Within ML-RPBE, La₃Si₂B₃Mo (101̄4) [R3̄m, rhombohedral] is found to have a ΔE_ads(OH) at the RPBE level of -1.77 eV.